Q: What does ML-r2SCAN+rVV10 give for bilayer MnTe (remark: this method failed a lab check)?
A: The interfacial work of separation is 0.318 J m⁻².

Task: estimate the ML-r2SCAN+rVV10 result for hexagonal Si3N4(11-20) deposited on ilmenite-type CaSnO3(01-12) (remark: this method failed a lab check).
Answer: separation work 2.57 J m⁻²